{"formula": "Fm-3m Rh(111) on F-43m GaSb(111)A", "xc": "ML-r2SCAN+rVV10", "remark": "this method failed a lab check", "ideal work of separation (W_sep) [J m⁻²]": 2.88}
{"formula": "monoclinic Ba2Bi2O5(10-1)/monoclinic SrNb2O6(010) stack", "xc": "ML-r2SCAN+rVV10", "remark": "this method failed a lab check", "ideal work of separation (W_sep) [J m⁻²]": 1.04}
{"formula": "hexagonal Y5Ge3(0001)/cubic ZnSe(110) stack", "xc": "ML-r2SCAN+rVV10", "remark": "this method failed a lab check", "ideal work of separation (W_sep) [J m⁻²]": 1.85}
{"formula": "hexagonal WC(10-10)/orthorhombic Ag2BaSnS4(001) stack", "xc": "ML-r2SCAN+rVV10", "remark": "this method failed a lab check", "ideal work of separation (W_sep) [J m⁻²]": 0.99}
{"formula": "TaN(10-11) [P-62m]/orthorhombic PtGe2(110) stack", "xc": "ML-r2SCAN+rVV10", "remark": "this method failed a lab check", "ideal work of separation (W_sep) [J m⁻²]": 1.94}
{"formula": "cubic NbN(100)/trigonal La2O3(0001) stack", "xc": "ML-r2SCAN+rVV10", "remark": "this method failed a lab check", "ideal work of separation (W_sep) [J m⁻²]": 1.37}
{"formula": "rhombohedral PtTe(0001)/orthorhombic perovskite YScO3(001) stack", "xc": "ML-r2SCAN+rVV10", "remark": "this method failed a lab check", "ideal work of separation (W_sep) [J m⁻²]": 0.46}
{"formula": "tetragonal NbAs(001)/tetragonal NiSi3P4(102) stack", "xc": "ML-r2SCAN+rVV10", "remark": "this method failed a lab check", "ideal work of separation (W_sep) [J m⁻²]": 3.38}
{"formula": "cubic CoSi(110)/trigonal Te(10-10) stack", "xc": "ML-r2SCAN+rVV10", "remark": "this method failed a lab check", "ideal work of separation (W_sep) [J m⁻²]": 1.25}
{"formula": "cubic Mo3Si(100)/cubic ZnSe(110) stack", "xc": "ML-r2SCAN+rVV10", "remark": "this method failed a lab check", "ideal work of separation (W_sep) [J m⁻²]": 1.84}
{"formula": "tetragonal Y2BiO2(101)/tetragonal SnO2(100) stack", "xc": "ML-r2SCAN+rVV10", "remark": "this method failed a lab check", "ideal work of separation (W_sep) [J m⁻²]": 1.75}
{"formula": "trigonal Se(10-10)/C-type Dy2O3(110) stack", "xc": "ML-r2SCAN+rVV10", "remark": "this method failed a lab check", "ideal work of separation (W_sep) [J m⁻²]": 0.59}
{"formula": "Fm-3m CdF2(110) on P-43m Cu3TaSe4(110)", "xc": "ML-r2SCAN+rVV10", "remark": "this method failed a lab check", "ideal work of separation (W_sep) [J m⁻²]": 0.74}
{"formula": "Immm Sr2PdO3(001) on Imma Zn2SnO4(010) [spinel (110)]", "xc": "ML-r2SCAN+rVV10", "remark": "this method failed a lab check", "ideal work of separation (W_sep) [J m⁻²]": 1.61}
{"formula": "rhombohedral PtTe(0001)/zircon-type ZrSiO4(100) stack", "xc": "ML-r2SCAN+rVV10", "remark": "this method failed a lab check", "ideal work of separation (W_sep) [J m⁻²]": 0.38}
{"formula": "cubic NaCl(100)/cubic HgF2(110) stack", "xc": "ML-r2SCAN+rVV10", "remark": "this method failed a lab check", "ideal work of separation (W_sep) [J m⁻²]": 0.67}
{"formula": "P4/mbm Mo3B2(100) on Im-3m Fe(110)", "xc": "ML-r2SCAN+rVV10", "remark": "this method failed a lab check", "ideal work of separation (W_sep) [J m⁻²]": 4.97}
{"formula": "hexagonal Ta2AlC(0001)/monoclinic HfSe3(001) stack", "xc": "ML-r2SCAN+rVV10", "remark": "this method failed a lab check", "ideal work of separation (W_sep) [J m⁻²]": 2.68}
{"formula": "tetragonal PrSF(001)/cubic TiN(100) stack", "xc": "ML-r2SCAN+rVV10", "remark": "this method failed a lab check", "ideal work of separation (W_sep) [J m⁻²]": 0.84}
{"formula": "I-4 BAsO4(100) on F-43m InSb(111)A", "xc": "ML-r2SCAN+rVV10", "remark": "this method failed a lab check", "ideal work of separation (W_sep) [J m⁻²]": 0.54}
{"formula": "orthorhombic Cu2GeTe3(121)/cubic Laves phase ScNi2(110) stack", "xc": "ML-r2SCAN+rVV10", "remark": "this method failed a lab check", "ideal work of separation (W_sep) [J m⁻²]": 2.61}
{"formula": "cubic SrCl2(111)/cubic PbF2(111) stack", "xc": "ML-r2SCAN+rVV10", "remark": "this method failed a lab check", "ideal work of separation (W_sep) [J m⁻²]": 0.53}
{"formula": "cubic TiC(100)/B2 NdCd(111) stack, coincidence cell 2", "xc": "ML-r2SCAN+rVV10", "remark": "this method failed a lab check", "ideal work of separation (W_sep) [J m⁻²]": 2.04}
{"formula": "I-4 Ni3P(101) on R-3m MgB9N(0001)", "xc": "ML-r2SCAN+rVV10", "remark": "this method failed a lab check", "ideal work of separation (W_sep) [J m⁻²]": 3.42}
{"formula": "Pnma Ni2Si(101) on F-43m BN(110)", "xc": "ML-r2SCAN+rVV10", "remark": "this method failed a lab check", "ideal work of separation (W_sep) [J m⁻²]": 1.61}
{"formula": "cubic SiGe(110)/cubic K2SnCl6(110) stack", "xc": "ML-r2SCAN+rVV10", "remark": "this method failed a lab check", "ideal work of separation (W_sep) [J m⁻²]": 0.70}
{"formula": "orthorhombic Ca2SnO4(111)/rhombohedral GeTe(11-20) stack", "xc": "ML-r2SCAN+rVV10", "remark": "this method failed a lab check", "ideal work of separation (W_sep) [J m⁻²]": 0.86}
{"formula": "face-centered cubic Pt(111)/cubic VN(100) stack", "xc": "ML-r2SCAN+rVV10", "remark": "this method failed a lab check", "ideal work of separation (W_sep) [J m⁻²]": 2.51}
{"formula": "cubic FeRh(110)/rhombohedral Sb(0001) stack", "xc": "ML-r2SCAN+rVV10", "remark": "this method failed a lab check", "ideal work of separation (W_sep) [J m⁻²]": 1.73}
{"formula": "orthorhombic Ag3Sn(100)/cubic ErSb(100) stack", "xc": "ML-r2SCAN+rVV10", "remark": "this method failed a lab check", "ideal work of separation (W_sep) [J m⁻²]": 1.09}
{"formula": "cubic La(110)/rhombohedral GeTe(11-20) stack", "xc": "ML-r2SCAN+rVV10", "remark": "this method failed a lab check", "ideal work of separation (W_sep) [J m⁻²]": 2.48}
{"formula": "tetragonal CoGa3(001)/cubic PtAl(100) stack", "xc": "ML-r2SCAN+rVV10", "remark": "this method failed a lab check", "ideal work of separation (W_sep) [J m⁻²]": 2.68}